Learned estimates of DFT results (not simulated directly)

We ran ML-DFT-r2SCAN on Cs<sub>2</sub>MgSnSe<sub>4</sub>(001) surface in No. 121 and found that its specific surface energy is 0.25 J/m².
We ran ML-DD-RSH-CAM on O vacancy in SrMgP2O7 in P21/c (remark: further charges may be stable) and found that its ε(1+/0) − E<sub>v</sub> is 4.53 eV.
We ran ML-DFT-r2SCAN on Sr<sub>4</sub>Ca<sub>3</sub>Ag in No. 123 and found that its predicted band gap is 0.00 eV.
We ran ML-r2SCAN+rVV10 on amorphous W<sub>0.52</sub>Zn<sub>0.27</sub>P<sub>0.14</sub>La<sub>0.07</sub>O<sub>2.285</sub> (remark: a learned potential made the glass) and found that its density is 5.37 g/cm³.
We ran ML-DFT-r2SCAN on BaGa<sub>12</sub>H<sub>12</sub> in No. 159 (remark: without LO-TO splitting) and found that its ω<sub>max</sub>(Γ) is 1808 cm-1.
We ran ML-r2SCAN+rVV10 on Cu<sub>7</sub>Pd<sub>2</sub>Te<sub>12</sub> in No. 162 and found that its plasma frequency is 3.83 eV.
When the gallium arsenide/In<sub>0.25</sub>Al<sub>0.75</sub>As<sub>0.5625</sub>Sb<sub>0.4375</sub> heterojunction, strained to InP (001) is calculated with ML-HSE06+SOC (remark: this method failed a lab check), the E<sub>v</sub>(GaAs) - E<sub>v</sub>(In<sub>0.25</sub>Al<sub>0.75</sub>As<sub>0.5625</sub>Sb<sub>0.4375</sub>) is 0.07 eV.
When orthorhombic molybdenum trioxide (100) deposited on orthorhombic SrSi<sub>6</sub>N<sub>8</sub>(100) is calculated with ML-r2SCAN+rVV10 with HSE06 band edges, the E<sub>v</sub>(MoO<sub>3</sub>) - E<sub>v</sub>(SrSi<sub>6</sub>N<sub>8</sub>) is -1.63 eV.